Predictions of a model fitted to DFT for possibly hypothetical materials:

crystal  functional  remark  interfacial work of separation [J m⁻²]
film of zinc(0001) on PtCoO2(01−12) (delafossite structure)  ML-r2SCAN+rVV10  this method failed a lab check  1.58